Rough figures, taken from calculations and perturbed at random

Calculations on C on Si's site next to interstitial H in silicon with approximate HSE06 yield a binding energy for all-neutral constituents of 0.98 eV.
Calculations on the Zn_Ga-V_Ga pair in cubic GaP with approximate HSE06 (remark: Zn_Ga–v_Ga(0) can rearrange into a lower defect; the host may rearrange around Zn_Ga–v_Ga(0); Zn_Ga–v_Ga(-1) can rearrange into a lower defect; the host may rearrange around Zn_Ga–v_Ga(-1); Zn_Ga–v_Ga can rearrange into a lower defect) yield a transition level above valence band (0/-1) of 0.11 eV.
Calculations on sulfur substituting for oxygen beside substitutional sulfur on the oxygen sublattice in monoclinic HfO2 with approximate HSE06 (remark: a level of S_O–S_O may be missing) yield a binding energy (positive if they attract) (between neutral defects) of 0.46 eV.
With approximate HSE06, we obtain for C on N's site next to interstitial H in cubic BN a binding energy (positive if they attract) (Fermi level at mid-gap) of 2.32 eV.
With approximate HSE06, we obtain for one La atom in place of a host Al atom next to the Ge-on-Al substitution in α-Al2O3 a binding energy in the neutral charge state of 0.63 eV.
With approximate HSE06, we obtain for C in place of one O atom paired with a Mg atom occupying a Si site in alpha-quartz SiO2 (remark: C_O–Mg_Si(-4) may not be converged) a Fermi-level-dependent binding energy at the conduction band's bottom of -3.81 eV.
With approximate HSE06, we obtain for Sc incorporated on the Si sublattice neighboring vanadium incorporated on the Si sublattice in 4H-carborundum (P6_3mc) a pairing energy (n-type limit, EF = Ec, positive = bound) of -0.44 eV.
Calculations on the nearest-neighbour configuration of the O monovacancy and one Al atom in place of a host Si atom in zircon (ZrSiO4) with approximate HSE06 yield a transition level above valence band (0/-1) of 4.4 eV.
Calculations on Zr on the Al sublattice and the C-on-N substitution side by side in wurtzite AlN (P63mc) with approximate HSE06 yield a binding energy of the pair in charge state -1 of -0.53 eV.
With approximate r2SCAN, we obtain for Mn in interstitial configuration [+2] in ZnTe (F-43m) (zinc-blende, unpaired electrons: 5) a hopping barrier for long-range diffusion (in all three dimensions) of 0.43 eV.
With approximate r2SCAN, we obtain for vacancy-mediated As diffusion in NiSi (Pnma) (orthorhombic, on Si's site, paired with a vacancy of Si) an activation energy for migration (along [0 1 0]) of 1.71 eV.
With approximate HSE06, we obtain for a complex of C at an O site and Sc substituting for Zr in monoclinic ZrO2 (remark: C_O–Sc_Zr(+3) has rearranged away from the named sites) a pair binding energy for a Fermi level at mid-gap of 1.66 eV.